Note: every value here is a machine-learned estimate of the named method's result; none was calculated or measured. Some random noise has been added.

Based on ML-predicted HSE06, the binding energy (drop in energy from two distant neutral defects to one neutral pair) for a defect pair in 4H-SiC with the Pd_i defect next to one Re atom in place of a host Si atom is estimated at about 3.2 eV.
The short answer is that the ML-predicted HSE06 defect-defect binding energy for a complex of a vacant Se site and Cu on the Zn sublattice at nearest-neighbour separation in zinc-blende ZnSe (remark: all defects neutral) is about 2.8 eV.
In the case of a complex of an interstitial Pd atom and Co at a site normally held by Si at nearest-neighbour separation in Si2N2O (Cmc21), the binding energy (drop in energy from two distant neutral defects to one neutral pair) from ML-predicted HSE06 is 4.99 eV.
For the neutral binding energy (referenced to the two isolated neutral defects, positive if pairing is favoured) of an extra Al atom between lattice sites and Cr substituting for In in adjacent positions in the bixbyite In2O3 lattice, ML-predicted HSE06 yields about 0.0 eV.
Q: What is the ML-predicted HSE06 pairwise binding energy for Pd at a site normally held by W adjacent to the Re-on-W substitution in bulk 2H-WS2 (remark: all defects neutral)? A: 0.4 eV.
The ML-predicted HSE06 data give the neutral-pair binding energy for W at an interstitial site and a single Cd atom replacing Zn on neighbouring sites in zinc-blende ZnS as 0.3 eV.
